Estimates, from a fitted model

For each compound: ML-estimated elastic stiffness c_11 [gigapascals]; ML-estimated modulus of rigidity [GPa]; ML-estimated formation enthalpy [eV/at.]; ML-estimated volume per atom [Å³]
Ir₀.₅₆Pd₀.₄₄ 417 126 0.04 14.3
CdErFeCuO5 253 53 -2.03 11.7
Pd₀.₁₃Ir₀.₈₇ 506 175 0.02 14.2
NbAs₃ (Pm3̄m) 238 82 -0.44 18.3
Zr₂GaFe₂ 186 61 -0.40 16.4
F₀.₈Cl₀.₂ 12.9 5.4 -0.81 15.4
Ni₃O (P6₃22) 256 64 -0.44 10.2
Zr₀.₇₉Sc₀.₂₁Al₃ 195 75 -0.50 17.5